Surrogate-model predictions

ML-predicted r2SCAN+rVV10 predicts that Ir (111) in contact with TiSi-terminated Ti5Si3 (10−11) (remark: this method has passed no lab check, and failed one on pairs that react) has a work of interfacial separation per unit area of 5.17 J/m^2.
ML-predicted r2SCAN+rVV10 gives Ibam Na3AgO2(110) on I-42d AgGaS2(101) an interface separation energy of 2.01 J/m^2.
ML-predicted r2SCAN+rVV10 predicts that Th (100) on a NbAu2 (11-20) substrate has an interface separation energy of 3.22 J/m^2.
ML-predicted r2SCAN+rVV10 gives NbRuSb (100) on a NaI (100) substrate an interface separation energy of 0.89 J/m^2.